Estimated by a model fitted to DFT

tetragonal NbPd₃ (001) on top of cubic ScAs (100); ML-estimated r2SCAN+rVV10; work of separation W_sep: 2.95 J m-2